Estimated by a model fitted to DFT

Calculations on the Cu6Sn5(001)/Nb(110) interface with surrogate r²SCAN+rVV10 yield a work of interfacial separation of 3.13 J/m².